Surrogate-model predictions for possibly hypothetical materials (not simulated directly):

At the ML-r²SCAN+rVV10 level, FrCs3Tc4Se4O12 in P1 shows a ΔE$_{f}$ of -1.5 eV/atom.
According to ML-r²SCAN+rVV10, Ag$_{3}$ScTe$_{4}$ in I-42m has a ΔE$_{f}$ of -0.3 eV/atom.
According to ML-r²SCAN+rVV10, Eu2GeSe4 in P21 has a ΔE$_{f}$ of -1.5 eV/atom.
According to ML-r²SCAN+rVV10, La$_{3}$Si$_{3}$Cl$_{2}$ in C2/m has a ΔE$_{f}$ of -1.5 eV/atom.
According to ML-r2SCAN, Y$_{2}$Ag$_{3}$BiS$_{6}$ in C2/m has a ΔE$_{f}$ of -1.1 eV/atom.
According to ML-r2SCAN, LaIrIn$_{4}$ in Pmma has a ΔE$_{f}$ of -0.5 eV/atom.
According to ML-r2SCAN, La4Nb2Zn3 in P2/m has a ΔE$_{f}$ of -0.1 eV/atom.
At the ML-r²SCANh level, K$_{2}$ZnZrS$_{4}$ in Cm shows a ΔE$_{f}$ of -1.6 eV/atom.
At the ML-r2SCAN level, ZnCdGe$_{3}$O$_{8}$ in Cmc2$_{1}$ shows a ΔE$_{f}$ of -1.7 eV/atom.
At the ML-r2SCAN level, Y$_{5}$Ge$_{3}$O in P6$_{3}$/mcm shows a ΔE$_{f}$ of -1.5 eV/atom.
According to ML-r²SCAN+rVV10, AgYS$_{2}$ in C2/c has a ΔE$_{f}$ of -1.5 eV/atom.
At the ML-r2SCAN level, GdCu11(AsO4)4 in Pm shows a ΔE$_{f}$ of -1.1 eV/atom.
At the ML-r²SCAN+rVV10 level, Rb$_{4}$NaCe$_{3}$S$_{8}$ in P3 shows a ΔE$_{f}$ of -1.9 eV/atom.
At the ML-r2SCAN level, LiZr$_{7}$Zn$_{8}$ in P4/mmm shows a ΔE$_{f}$ of -0.3 eV/atom.
At the ML-r2SCAN level, YMgIr$_{2}$CuZn in Cm shows a ΔE$_{f}$ of -0.5 eV/atom.
At the ML-r2SCAN level, TlPu(SeO4)2 in C2/m shows a ΔE$_{f}$ of -1.4 eV/atom.
According to ML-r2SCAN, SrCaAlAgAu in P2$_{1}$/m has a ΔE$_{f}$ of -0.5 eV/atom.
According to ML-r2SCAN, Nb$_{4}$Ir$_{2}$Zn in R-3m has a ΔE$_{f}$ of -0.4 eV/atom.
According to ML-r2SCAN, Sr$_{2}$Au$_{3}$Al$_{4}$Si in P2/c has a ΔE$_{f}$ of -0.6 eV/atom.
At the ML-r2SCAN level, BaYbMg$_{3}$Br$_{10}$ in C2/m shows a ΔE$_{f}$ of -1.9 eV/atom.
At the ML-r2SCAN level, Mg$_{3}$ScGa$_{8}$Ru$_{6}$Rh$_{12}$ in Cmmm shows a ΔE$_{f}$ of -0.5 eV/atom.
According to ML-r²SCAN+rVV10, ScHf(CN2)2N in P-1 has a ΔE$_{f}$ of -1.0 eV/atom.
According to ML-r2SCAN, U$_{2}$VO$_{6}$ in Pnnm has a ΔE$_{f}$ of -3.3 eV/atom.
At the ML-r2SCAN level, MgGa4Al3 in Pmma shows a ΔE$_{f}$ of 0.1 eV/atom.